ML-r²SCAN+U gives Cd2V3O8 in P1, no. 1 a highest zone-centre LO frequency of 808 cm-1.